1. AlY₂InC [P4/mmm, no. 123]: ML-r2SCAN meta-GGA mean interband ε2 from 800 to 2500 nm 27
2. Ti₄IrSi₂ [Cmcm, no. 63]: ML-r2SCAN meta-GGA formation energy with spin-orbit coupling -0.8 eV/atom
3. ordered Zr₀.₇₅Ti₀.₂₅Au [P42₁2, no. 90]: ML-r2SCAN meta-GGA elastic constant (C11) 186 GPa
4. ZnAl [C2/m, no. 12]: ML-r2SCAN meta-GGA interband ε2 (0.5 eV) 97